Properties predicted by machine learning for possibly hypothetical materials (not simulated directly)

We ran ML-r2SCAN on the rhombohedral Mg2SbIr2SeF13 (10-17) surface [R-3m, No. 166] and found that its E_vac − E_VBM is 6.0 eV. When a TiAl(110)/La2Pd2O5(110) stack is calculated with ML-r2SCAN+rVV10 (remark: this method failed a lab check), the work of separation W_sep is 3.3 J m-2. When orthorhombic intermetallic Sn4IrZn5 [Fmmm, No. 69] is calculated with ML-r2SCAN, the heat of formation is 0.0 eV atom⁻¹. When hexagonal RaZnOSe [P63mc, No. 186] is calculated with ML-r2SCAN, the compression modulus is 53 GPa.